Estimates, from a fitted model

For each compound: ML-estimated band gap [electron volts]; ML-estimated thermal conductivity [W/(m K)]; ML-estimated melting point [K]
Cd2MgSe3 is 2.53, 2.97, 1405
CsPbBr2Cl (Pnma) is 2.49, 0.293, 773
NaAg2SbO4 (I-42m) is 2.17, 1.89, 1127
Rb3V2P11O32 is 2.81, 2.59, 1130
YbP2RuO8 is 2.04, 3.70, 1396
AsInSSn is 0.60, 3.20, 959
lutetium samarium manganese oxide (LuSm0.63Mn0.37O3) is 2.02, 1.86, 2197
chromium gallium tin oxide (CrGaSnO4) is 2.23, 2.56, 1463
SrTi(OH)6 is 4.25, 1.13, 725
BaH2Cl2O5 is 6.60, 1.25, 539
CuP4 is 1.24, 6.1, 1013
KSc(WO4)2 is 4.29, 2.86, 1501
lithium cobalt chloride (LiCoCl6) (Fm-3m) is 2.40, 1.26, 433
La3VSe2O4F2 is 1.43, 1.93, 1737
erbium indium tungsten oxide (ErInW2O9) is 3.79, 2.17, 1484
Y2SeO2 is 3.69, 8.2, 2341
Lu3In(SSe)3 is 2.07, 1.78, 1643
strontium zinc scandium sulfide (Sr0.75Zn0.25Sc2S4) is 2.22, 1.96, 1755
Fe2SiO3.9Se0.1 is 2.99, 2.68, 1592
NdTePdO is 1.28, 4.42, 1726
potassium sodium praseodymium oxide (K2.4Na0.6PrO3) is 3.97, 1.29, 1304
barium gadolinium oxide (Ba4Gd6O13) is 4.95, 1.49, 2312
Ga1.9Au0.1O3 is 4.21, 8.3, 1886
Cd4Sb2Cl3 is 1.91, 0.90, 759
BeSnGeTe3 is 0.63, 1.05, 916
potassium tin oxide (K2Sn2O5) is 3.51, 4.20, 1548
copper cobalt fluoride (Cu0.2Co0.8F2) is 4.34, 3.85, 1253
calcium neodymium zinc selenide (CaNd2ZnSe5) is 1.95, 0.92, 1555
AuSi5Te8 is 0.83, 1.17, 822
sodium tin antimonide (NaSnSb) is 0.38, 1.60, 793
aluminum indium antimonide (Al0.17In0.83Sb) is 0.50, 4.66, 860
Sr6Ga2GeSe11 is 2.29, 0.69, 1380